Surrogate-model predictions

Ta2Se(001) (P4/nmm)/MoB(001) (I41/amd)
functional: ML-r2SCAN+rVV10
work of separation: 0.7 J/m²